Estimated by a model fitted to DFT

monoclinic ZrO2 (space group P21/c), Mo on Zr's site next to P on O's site by ML-estimated HSE06 (remark: shallow levels aren't counted) → transition level above valence band (+8/+7) 0.19 eV
cubic diamond (carbon), In–vacancy pair (V(C)–In(C)) by estimated HSE06 (remark: shallow levels aren't counted) → transition level above valence band (0/-1) 1.72 eV
wurtzite beryllia, complex of a N dopant on an O site and a Cl dopant on an O site (N(O)–Cl(O)) by estimated HSE06 (remark: shallow levels aren't counted) → transition level above valence band (+1/0) 2.23 eV
hexagonal gallium(III) nitride, complex of an interstitial C atom and an O dopant on a N site (Cᵢ–O(N)) by estimated HSE06 (remark: shallow levels aren't counted) → transition level above valence band (+1/0) 2.09 eV